Machine-learning estimates, not calculations

When the Bi_C-Ni_i complex in diamond is calculated with ML-estimated HSE06 (remark: shallow levels aren't counted), the +1/0 level relative to the VBM is 2.61 eV.
We ran ML-HSE06 on As on Si's site next to Fe on Si's site in α-quartz SiO2 (remark: shallow levels aren't counted) and found that its energy of the 0/-2 transition above the valence band top is 5.34 eV.